Surrogate-model predictions

ML-predicted r2SCAN+rVV10 gives fcc Al (100) on an orthorhombic Ag2SO4 (011) substrate (remark: this method failed a lab check: work of separation) a work of separation of 1.59 J/m².

ML-predicted r2SCAN+rVV10 predicts that the Y (0001)–MoC (10−11) (tungsten carbide type) interface (remark: this method has passed no lab check, and failed one on pairs that react) has a work of separation of 3.37 J/m².

ML-predicted r2SCAN+rVV10 gives monoclinic ZrTe3 (001) on a cubic HfO2 (110) substrate (remark: this method failed a lab check: work of separation) a work of separation of 0.47 J/m².

ML-predicted r2SCAN+rVV10 predicts that hexagonal Pt2Si3 (0001) on a CsCl-type LiTl (110) substrate has a work of separation of 1.91 J/m².

ML-predicted r2SCAN+rVV10 predicts that Pm-3m TmIn3(100) on P213 FeSi(110) (remark: this method failed a lab check: work of separation) has a work of separation of 2.62 J/m².

ML-predicted r2SCAN+rVV10 predicts that P-6m2 MoP(10-11) on F-43m NbRuSb(110) (remark: this method failed a lab check: work of separation) has a work of separation of 3.25 J/m².

ML-predicted r2SCAN+rVV10 predicts that P4132 Ta3Al2C(110) on Pm-3m CsPbF3(110) (remark: this method failed a lab check: work of separation) has a work of separation of 1.72 J/m².

ML-predicted r2SCAN+rVV10 predicts that Pm-3m LaZn(110) on P-4m2 InGaAs2(100) [zincblende (110)] (remark: this method failed a lab check: work of separation) has a work of separation of 1.84 J/m².

ML-predicted r2SCAN+rVV10 predicts that I41/a SrWO4(001) on Pm-3m TlBr(110) has a work of separation of 0.36 J/m².

ML-predicted r2SCAN+rVV10 gives F-43m ZnSe(100) on P21/c NdS2(010) a work of separation of 0.98 J/m².

ML-predicted r2SCAN+rVV10 gives orthorhombic Pd3B (001) on a cubic ZrRu (110) substrate a work of separation of 4.07 J/m².

ML-predicted r2SCAN+rVV10 gives F-43m CdSe(110) on P42/nmc ZrO2(100) a work of separation of 0.71 J/m².

ML-predicted r2SCAN+rVV10 gives B2 PrMg (100) on a D022 NbGa3 (112) substrate a work of separation of 2.41 J/m².

ML-predicted r2SCAN+rVV10 predicts that tetragonal SrGa4 (112) on a rock-salt TbTe (100) substrate has a work of separation of 1.07 J/m².

ML-predicted r2SCAN+rVV10 predicts that rhombohedral PtTe (0001) on a cubic NbO (110) substrate has a work of separation of 1.02 J/m².

ML-predicted r2SCAN+rVV10 gives Fd-3m LaRh2(100) on C2221 BaNb2O6(021) (remark: this method failed a lab check: work of separation) a work of separation of 1.5 J/m².

ML-predicted r2SCAN+rVV10 gives hexagonal Mg (0001) on a monoclinic CaGa4O7 (100) substrate (remark: this method failed a lab check: work of separation) a work of separation of 1.83 J/m².

ML-predicted r2SCAN+rVV10 gives bcc V (100) on a tetragonal Hf2Si (001) substrate a work of separation of 4.19 J/m².

ML-predicted r2SCAN+rVV10 gives Fm-3m Al(110) on P6/mmm YSi2(10-11) a work of separation of 1.4 J/m².

ML-predicted r2SCAN+rVV10 gives cubic ScPd3 (111) on a L12 Ni3Si (111) substrate a work of separation of 3.62 J/m².

ML-predicted r2SCAN+rVV10 gives orthorhombic Pd3Te2 (021) on a rhombohedral InF3 (01-12) substrate (remark: this method failed a lab check: work of separation) a work of separation of 0.65 J/m².

ML-predicted r2SCAN+rVV10 predicts that TaN (10-10) (P-6m2) on a cubic Li2Te (111) substrate (remark: this method failed a lab check: work of separation) has a work of separation of 0.5 J/m².

ML-predicted r2SCAN+rVV10 predicts that trigonal HfS2 (0001) on a tetragonal BaO2 (001) substrate has a work of separation of 0.37 J/m².

ML-predicted r2SCAN+rVV10 predicts that hexagonal AlB2 (0001) on a vacancy-ordered double perovskite Cs2ZrCl6 (110) substrate (remark: this method failed a lab check: work of separation) has a work of separation of 0.21 J/m².

ML-predicted r2SCAN+rVV10 predicts that cubic HfN (100) on a tetragonal TiAl (001) substrate has a work of separation of 3.32 J/m².

ML-predicted r2SCAN+rVV10 predicts that hexagonal Ti (0001) on a hexagonal NbN (10-11) substrate has a work of separation of 4.24 J/m².

ML-predicted r2SCAN+rVV10 gives trigonal BaMg2As2 (10-11) on a SiC (100) (F-43m) substrate a work of separation of 2.06 J/m².

ML-predicted r2SCAN+rVV10 gives C2/m NbSb2(001) on Cm ScAl3N4(010) [wurtzite (11-20)] (remark: this method failed a lab check: work of separation) a work of separation of 1.62 J/m².

ML-predicted r2SCAN+rVV10 gives Pm-3m NbRh3(110) on P63/mmc Cr2AlC(0001) a work of separation of 5.1 J/m².

ML-predicted r2SCAN+rVV10 gives hexagonal ScB2 (11-20) on a tetragonal LiOH (001) substrate (remark: this method failed a lab check: work of separation) a work of separation of 1.03 J/m².

ML-predicted r2SCAN+rVV10 gives Fm-3m SrCl2(110) on Pm-3m Ca3PN(110) a work of separation of 0.77 J/m².

ML-predicted r2SCAN+rVV10 gives the La (001)–OsB2 (210) (ruthenium diboride type) interface (remark: this method has passed no lab check, and failed one on pairs that react) a work of separation of 3.17 J/m².